Estimates, from a fitted model

Columns: ML-estimated Debye temperature [kelvins]; ML-estimated average volume per atom [Å³]
triclinic Na3YO3 (space group P-1) | 470 14.56
ZnTeS | 260 22.7
Sr11As10 | 250 30.5
Pt0.8Ni0.2 | 270 14.29
Ca(Sb3Ru)4 | 270 23.4
Ca1.84Sr0.16YCu3O6.85 | 490 11.89
SrPd3Se4 | 220 21.4
LuRuGe0.03Si0.97 (space group Pnma) | 290 17.09